Surrogate-model predictions

ML-r²SCAN+rVV10 predicts that orthorhombic TaB(001) with a cubic Ni(111) overlayer has a work of separation of 4.54 J/m².
ML-r²SCAN+rVV10 gives Au(111) on Al2SiO5(001) (andalusite structure) (remark: this method failed a lab check: a work of adhesion's change between two substrates) a work of separation of 0.65 J/m².
ML-r²SCAN+rVV10 predicts that the Li(110)–rock salt-structured SrO(110) interface (remark: this method failed a lab check: a work of adhesion's change between two substrates) has a work of separation of 1.45 J/m².
ML-r²SCAN+rVV10 predicts that P4/mcc TaTe4(100) on I-42d CuInS2(110) (remark: this method failed a lab check: work of separation) has a work of separation of 0.38 J/m².